Estimated by a model fitted to DFT

Formula, Method, Remark, Result
Im-3m Li(110) with a P4/mmm CoPt(101) overlayer, ML-r²SCAN+rVV10, -, work of interfacial separation 2.69 J m⁻²
Fm-3m MgO(100) with a Pm-3m HoTl(100) overlayer, ML-r²SCAN+rVV10, this method failed a lab check: work of separation, work of interfacial separation 0.92 J m⁻²
Fdd2 Y3Ge5(010) with a Cmcm ZrSi2(001) overlayer, ML-r²SCAN+rVV10, -, work of interfacial separation 1.85 J m⁻²
F-43m ZnS(100) with a F-43m GaAs(110) overlayer, ML-r²SCAN+rVV10, -, work of interfacial separation 0.51 J m⁻²
P3121 GeO2(01-11) with a Fm-3m La(100) overlayer, ML-r²SCAN+rVV10, this method failed a lab check: work of separation, work of interfacial separation 3.88 J m⁻²
C2/m HgCdO2(100) on I41/amd ThSiO4(110), ML-r²SCAN+rVV10, -, work of interfacial separation 0.98 J m⁻²
P63/mmc Ti2AlN(0001) with a P-62m Pt2Ge(11-21) overlayer, ML-r²SCAN+rVV10, -, work of interfacial separation 5.05 J m⁻²
Cu(001) coating on O-terminated PtCoO2(01−11) (delafossite structure), ML-r²SCAN+rVV10, "this method has passed no lab check, and failed one on pairs that react", work of separation (WoS) 2.25 J m⁻²
Fm-3m Ag(110) with a P-3m1 Sc2C(0001) overlayer, ML-r²SCAN+rVV10, -, work of interfacial separation 2.6 J m⁻²
Pm-3m TaIr3(110) with a Fd-3m HfMo2(110) overlayer, ML-r²SCAN+rVV10, -, work of interfacial separation 6.33 J m⁻²
P4/nmm PbClF(001) with a Pm-3m TiRe(100) overlayer, ML-r²SCAN+rVV10, this method failed a lab check: work of separation, work of interfacial separation 1.17 J m⁻²
Zr(0001) coating on MoC(10−11) (tungsten carbide structure), ML-r²SCAN+rVV10, "this method has passed no lab check, and failed one on pairs that react", work of separation (WoS) 4.37 J m⁻²
Fm-3m CaS(100) with a P4/mbm Ta3B2(100) overlayer, ML-r²SCAN+rVV10, this method failed a lab check: work of separation, work of interfacial separation 1.15 J m⁻²
Fm-3m RbF(100) with a F-43m InAs(100) overlayer, ML-r²SCAN+rVV10, -, work of interfacial separation 0.37 J m⁻²
F-43m NdPdBi(100) with a P42/mnm TaO2(110) overlayer, ML-r²SCAN+rVV10, this method failed a lab check: work of separation, work of interfacial separation 1.58 J m⁻²
I4/mmm Ba2ZnN2(101) with a R-3m KDyS2(0001) overlayer, ML-r²SCAN+rVV10, -, work of interfacial separation 0.99 J m⁻²
Pm-3m MgAu(100) with a Pmmn RuB2(001) overlayer, ML-r²SCAN+rVV10, -, work of interfacial separation 3 J m⁻²
P-62m TaN(10-11) with a Cmcm TiSi2(010) overlayer, ML-r²SCAN+rVV10, -, work of interfacial separation 3.12 J m⁻²
R-3c Al2O3(01-12) with a Pm-3n Nb3Au(110) overlayer, ML-r²SCAN+rVV10, this method failed a lab check: work of separation, work of interfacial separation 2.14 J m⁻²
Fm-3m HfN(100) on Fm-3m HgF2(100), ML-r²SCAN+rVV10, this method failed a lab check: work of separation, work of interfacial separation 4.07 J m⁻²
Pm-3m MgAu(110) on P6222 NbGe2(10-10), ML-r²SCAN+rVV10, -, work of interfacial separation 1.88 J m⁻²
P3121 Se(10-10) with a Fm-3m Al(111) overlayer, ML-r²SCAN+rVV10, this method failed a lab check: work of separation, work of interfacial separation 1.51 J m⁻²
Pm-3m TlCl(100) with a Fm-3m SrO(100) overlayer, ML-r²SCAN+rVV10, -, work of interfacial separation 0.41 J m⁻²
P63/mmc Re(10-10) on I-42m Cu2CdSnS4(001), ML-r²SCAN+rVV10, this method failed a lab check: work of separation, work of interfacial separation 2.45 J m⁻²
P-3m1 ZrSe2(0001) on P21/c LaVO4(010), ML-r²SCAN+rVV10, -, work of interfacial separation 0.26 J m⁻²
F-43m AlSb(110) with an I4/mcm Ta5Si3(110) overlayer, ML-r²SCAN+rVV10, this method failed a lab check: work of separation, work of interfacial separation 2.4 J m⁻²
Fm-3m HgF2(110) with a C2/m Ni3Sn4(100) overlayer, ML-r²SCAN+rVV10, this method failed a lab check: work of separation, work of interfacial separation 2.29 J m⁻²
I4/mmm SrGa4(112) on Fm-3m ScSe(100), ML-r²SCAN+rVV10, -, work of interfacial separation 0.92 J m⁻²
P4/mbm Hf3Ge2(111) with a Fm-3m PtIn2(111) overlayer, ML-r²SCAN+rVV10, -, work of interfacial separation 2.51 J m⁻²
Pnma K2SO4(100) with a Pm-3m TiRu(111) overlayer, ML-r²SCAN+rVV10, this method failed a lab check: work of separation, work of interfacial separation 0.89 J m⁻²
Ca(001) coating on LaPO4(001) (monazite structure), ML-r²SCAN+rVV10, this method failed a lab check: a work of adhesion's change between two substrates, work of separation (WoS) 0.98 J m⁻²
I4/mcm Ni2B(101) with a P63/mmc Ho(0001) overlayer, ML-r²SCAN+rVV10, -, work of interfacial separation 4.18 J m⁻²